Surrogate-model predictions for known or invented materials (not calculations)

When Zr-Ti-Hf-O glass (cation ratio Zr:Ti:Hf = 50:36:14) is calculated with ML-r²SCAN (remark: a learned potential made the glass), the static dielectric constant is 25. When amorphous SiO2/HfO2 with an oxide layer of 75% V and 25% Ag is calculated with ML-r²SCAN (remark: a learned potential made the glass; this method failed a lab check; the HfO2 is largely crystalline), the threshold shift is -0.43 V. When B5C6N5 in Cc is calculated with ML-r²SCAN, the mean electron mass is 0.5 m_e. We ran ML-r²SCAN on Cd3BeSe4 in P-31c and found that its static permittivity is 11. We ran ML-r2SCAN on a learned potential's paths on interstitial Si diffusion in Li₂Mg₃Si₂ in P2/m, #10 (path: the easiest) and found that its migration barrier is 0.7 eV. We ran ML-r2SCAN+D3 on Te-As-S-Ga glass (15 at.% As, 14 at.% S and 9 at.% Ga, balance Te) (remark: a learned potential made the glass) and found that its formation energy is 0.0 eV/atom. We ran ML-r²SCAN on Ir2AgV4 in Cmmm and found that its shear modulus is 86 GPa. We ran ML-r2SCAN+D3 on Ge-Se-As-Si glass (36 at.% Se, 17 at.% As and 10 at.% Si, balance Ge) (remark: a learned potential made the glass) and found that its formation energy is -0.1 eV/atom.